# Approximate values from a learned model for known or invented materials (not first-principles results)

Formula & Space group & System & Theory & Result \\
\hline
K6LiZn4AlSb2As4 & C222 & - & ML-r2SCAN+rVV10 & ρ$_{calc}$ 3.79 g cm⁻³ \\
tetragonal ZnNi$_{2}$Ge$_{2}$O$_{7}$ & No. 113 & - & ML-r2SCAN shifted to the HSE06 gap & direct absorption onset at α = 1 μm⁻¹ 4.06 eV \\
monoclinic In$_{6}$Ba$_{8}$O$_{17}$(20-1) slab & No. 12 & from the bulk band edges & ML-HSE & electron affinity (EA) 2.19 eV \\
YInO2 & R3m & - & ML-r2SCAN shifted to the HSE06 gap & direct absorption onset at α = 10 μm⁻¹ 2.58 eV \\